A fitted model's guesses (not first-principles results)

formula & symmetry & system & method & result \\
\hline
La2O(CO3)2 & P42/m & (100) surface & ML-r2SCAN+rVV10 & IP 6.6 eV \\
Ca4 Mg1 S5(1 1 2) surface & I4/mmm, no. 139 & - & ML-r²SCAN & surface energy 0.6 J/m^2 \\